# Approximate values from a learned model for possibly hypothetical materials (not first-principles results)

crystal & space group & theory & bare plasma frequency ω$_{pl}$ [eV] \\
\hline
Zn4In4Co6NiRu & R3m & ML-DFT (r2SCAN) & 3.29 \\